Estimates for ideal, clean interfaces

## cubic BeTe(110) with a monoclinic Cu6Sn5(100) overlayer
ML-estimated r2SCAN+rVV10 results
remark: this method failed a lab check: work of separation
work of separation: 0.59 J m⁻²

## W(110) (Im-3m) with a hexagonal FeSn(10-10) overlayer
ML-estimated r2SCAN+rVV10 results
work of separation: 3.2 J m⁻²

## cubic Sc4C3(100) with a rhombohedral PtCoO2(0001) overlayer
ML-estimated r2SCAN+rVV10 results
remark: this method failed a lab check: work of separation
work of separation: 4.26 J m⁻²

## rhombohedral RbHoSe2(10-14) with a cubic Al(100) overlayer
ML-estimated r2SCAN+rVV10 results
remark: this method failed a lab check: work of separation
work of separation: 0.56 J m⁻²

## film of Co(0001) on scheelite-type CaWO4(112)
ML-estimated r2SCAN+rVV10 results
remark: this method failed a lab check: a work of adhesion's change between two substrates
work of separation: 0.83 J m⁻²

## cubic ZnCr2O4(100) with a rhombohedral Ni3Se2(10-11) overlayer
ML-estimated r2SCAN+rVV10 results
remark: this method failed a lab check: work of separation
work of separation: 1.3 J m⁻²

## cubic MgSe2(100) with a cubic NiO(100) overlayer
ML-estimated r2SCAN+rVV10 results
work of separation: 0.65 J m⁻²

## Pm-3m Ti3AlC(110) on Fm-3m Al(111)
ML-estimated r2SCAN+rVV10 results
work of separation: 3.59 J m⁻²

## trigonal MgCl2(0001) with a cubic YH2(110) overlayer
ML-estimated r2SCAN+rVV10 results
remark: this method failed a lab check: work of separation
work of separation: 0.5 J m⁻²

## hexagonal Ti2GaC(0001) with a cubic Ir2P(100) overlayer
ML-estimated r2SCAN+rVV10 results
work of separation: 6.57 J m⁻²

## Pm-3m NdZn(111) on Fd-3m C(111)
ML-estimated r2SCAN+rVV10 results
remark: this method failed a lab check: work of separation
work of separation: 3.81 J m⁻²

## I4/mcm CoSn2(110) on Fddd RuAl2(001)
ML-estimated r2SCAN+rVV10 results
remark: this method failed a lab check: work of separation
work of separation: 2.35 J m⁻²